Values estimated by a neural network for real and hypothetical materials:

According to ML-r²SCAN, the Nb3Ir/CdZnTe2(001) interface has an interfacial energy γ of 1.09 J m⁻².

At the ML-r²SCAN level, V2Ga5 on InP(001) shows an interfacial energy γ of 0.88 J m⁻².

According to ML-r²SCAN, Nb3Te on AlGaAs2(110) has an interfacial energy γ of 0.69 J m⁻².

According to ML-r²SCAN, the PdIn/cadmium selenide (10-10) interface has an interfacial energy γ of 0.69 J m⁻².

According to ML-r²SCAN, Hf on GaN(000-1) has an interfacial energy γ of -3.44 J m⁻².

According to ML-r²SCAN, the HfNi2Ga/silicon(110) interface, with segregated Pt has an interfacial energy γ of -0.18 J m⁻².

At the ML-r²SCAN level, the ZrIr2/silicon(111) interface, with segregated Ge shows an interfacial energy γ of 0.00 J m⁻².

According to ML-r²SCAN, the PdSn/InAlP2(110) interface has an interfacial energy γ of 0.82 J m⁻².

According to ML-r²SCAN, Pt7Cu on AlGaN2(0001) has an interfacial energy γ of 0.39 J m⁻².

According to ML-r²SCAN, the Zr3Au/gallium arsenide (110) interface has an interfacial energy γ of -0.46 J m⁻².

According to ML-r²SCAN, the lanthanum dihydride/aluminum nitride (10-10) interface has an interfacial energy γ of 1.53 J m⁻².

According to ML-r²SCAN, Pd on SiGe(110) has an interfacial energy γ of -3.67 J m⁻².

According to ML-r²SCAN, the titanium monosilicide/diamond(111) interface has an interfacial energy γ of 2.93 J m⁻².

According to ML-r²SCAN, GdB2 on AlSb(110) has an interfacial energy γ of 0.58 J m⁻².

At the ML-r²SCAN level, the zirconium digermanide/H-terminated diamond(001) interface shows an interfacial energy γ of 1.43 J m⁻².

At the ML-r²SCAN level, the YIn3/6H-SiC(0001) interface shows an interfacial energy γ of 1.43 J m⁻².

At the ML-r²SCAN level, the vanadium monoboride/InAlAs2(001) interface shows an interfacial energy γ of 2.18 J m⁻².

According to ML-r²SCAN, the ZrCr2/diamond(111) interface has an interfacial energy γ of 2.71 J m⁻².

According to ML-r²SCAN, the iron platinum/cadmium telluride (110) interface has an interfacial energy γ of 1.46 J m⁻².

According to ML-r²SCAN, the Ti5Ge3/aluminum phosphide (001) interface has an interfacial energy γ of 0.59 J m⁻².

According to ML-r²SCAN, the palladium ditelluride/4H-SiC(0001) interface has an interfacial energy γ of 1.19 J m⁻².

At the ML-r²SCAN level, the gadolinium hexaboride/silicon(001) interface, with segregated Au shows an interfacial energy γ of 1.12 J m⁻².

According to ML-r²SCAN, the zirconium monogermanide/AlGaN2(0001) interface has an interfacial energy γ of 1.04 J m⁻².

According to ML-r²SCAN, the dirhodium phosphide/aluminum phosphide (110) interface has an interfacial energy γ of 0.94 J m⁻².